Surrogate-model predictions

{"compound": "AlN", "system": "Ga replacing Al next to K replacing Al", "method": "ML-estimated HSE06", "remark": "shallow levels aren't counted", "transition level above valence band (+1/0) [eV]": 0.69}